{"compound": "Sr(111) on BaO-ended BaZrO3(001) (cubic perovskite structure)", "method": "ML-r2SCAN+rVV10", "remark": "this method failed a lab check", "work of separation [J/m2]": 0.7}
{"compound": "calcium titanate (001)–silver(001) interface", "method": "ML-r2SCAN+rVV10", "remark": "this method failed a lab check", "work of separation [J/m2]": 0.8}
{"compound": "Al3Sc(111) on HfN(110) (rock salt structure)", "method": "ML-r2SCAN+rVV10", "remark": "this method failed a lab check", "work of separation [J/m2]": 3.0}
{"compound": "Ga(010) on Ti2N(111) (anti-rutile structure)", "method": "ML-r2SCAN+rVV10", "remark": "this method failed a lab check", "work of separation [J/m2]": 2.2}
{"compound": "boron phosphide (110)–gold(111) interface", "method": "ML-r2SCAN+rVV10", "remark": "this method failed a lab check", "work of separation [J/m2]": 1.8}
{"compound": "B-terminated titanium diboride (0001)–rhenium(0001) interface", "method": "ML-r2SCAN+rVV10", "remark": "this method failed a lab check", "work of separation [J/m2]": 5.6}
{"compound": "AgMg(110) on ZrC(110) (rock salt structure)", "method": "ML-r2SCAN+rVV10", "remark": "this method failed a lab check", "work of separation [J/m2]": 2.7}
{"compound": "Ta-terminated ditantalum nitride (101̄1)–lead(111) interface", "method": "ML-r2SCAN+rVV10", "remark": "this method failed a lab check", "work of separation [J/m2]": 2.7}
{"compound": "Y-terminated yttrium diboride (0001)–gallium(010) interface", "method": "ML-r2SCAN+rVV10", "remark": "this method failed a lab check", "work of separation [J/m2]": 2.6}
{"compound": "tantalum pentoxide (110)–iron(110) interface", "method": "ML-r2SCAN+rVV10", "remark": "this method failed a lab check", "work of separation [J/m2]": 1.6}
{"compound": "Sr-terminated strontium zirconate (010)–antimony(0001) interface", "method": "ML-r2SCAN+rVV10", "remark": "this method failed a lab check", "work of separation [J/m2]": 0.3}
{"compound": "AgMg(110) on Hf-ended SrHfO3(101) (orthorhombic perovskite structure)", "method": "ML-r2SCAN+rVV10", "remark": "this method failed a lab check", "work of separation [J/m2]": 1.2}
{"compound": "Hf-terminated strontium hafnate (101)–chromium(110) interface", "method": "ML-r2SCAN+rVV10", "remark": "this method failed a lab check", "work of separation [J/m2]": 1.9}
{"compound": "tantalum monoboride (101)–indium(101) interface", "method": "ML-r2SCAN+rVV10", "remark": "this method failed a lab check", "work of separation [J/m2]": 2.3}
{"compound": "ceria(111)–copper(001) interface", "method": "ML-r2SCAN+rVV10", "remark": "this method failed a lab check", "work of separation [J/m2]": 1.4}
{"compound": "lanthanum oxyorthosilicate (1̄01)–tantalum(110) interface", "method": "ML-r2SCAN+rVV10", "remark": "this method failed a lab check", "work of separation [J/m2]": 1.5}